| compound | symmetry | system | method | remark | result |
|---|---|---|---|---|---|
| cubic Ca4Bi3 | I-43d | (100) surface plane | ML-r²SCAN | - | adsorption energy of F by r2SCAN -2.0 eV |
| cubic K6MgBr6Cl2 | Fm-3m | - | ML-r²SCAN | - | energy of formation -2.0 eV/atom |
| rhombohedral Sc2MgMnO6 | R-3 | (10-14) surface plane, from the bulk band edges | ML-r2SCAN+U | - | ionization energy 7.3 eV |
| La2Pd4Cu3 | C2/m | (11-2) surface | ML-r²SCAN | - | work function 3.5 eV |
| non-crystalline 73.4SiO2-19.6B2O3-7Li2O (mol%) | - | - | ML-r²SCAN | a learned potential made the glass | static dielectric constant 4.2 |
| ML SnSe2 on a Nb2CS2 electrode | - | - | ML-r2SCAN+rVV10 with HSE06 band edges | this method failed a lab check | electron barrier 0.6 eV |
| amorphous Ni68B17Si15 oxide | - | - | ML-r²SCAN | a learned potential made the glass | static dielectric constant 9 |
| MnV2W2O10 | Pc | - | ML-r2SCAN+U and HSE06 | - | static permittivity 27 |
| orthorhombic Li4Ru2O5 | Pnna | (001) surface plane | ML-r²SCAN | - | ionization energy 2.8 eV |
| amorphous Fe44Nb40Ta16 | - | - | ML-r²SCAN | a learned potential made the glass | formation energy 0.2 eV/atom |
| ML GeSe on a graphite electrode | - | - | ML-r2SCAN+rVV10 | - | unrelaxed work of separation 0.4 J/m² |
| tetragonal CuBe2GaS4 | I-42m | Mn substitutional on Ga | an ML model of the study of a defect (r2SCAN, against HSE06's band edges) | further charges may be stable | defect's formation energy in mid-gap, under the growth that favours it -0.3 eV |
| monoclinic Y3Au7Al4 | C2/m | - | ML-r²SCAN | - | shear modulus 39 GPa |
| tetragonal Rb4In3SnGe3As | P4mm | - | ML-r2SCAN+rVV10 | - | energy of formation -0.3 eV/atom |
| Ca3Dy6Ga7Pd6Pt4 | C2/m | - | ML-r²SCAN | - | energy of formation -1.0 eV/atom |
| a-Zr75Ca15Ir10 | - | - | ML-r²SCAN | a learned potential made the glass | formation energy 0.0 eV/atom |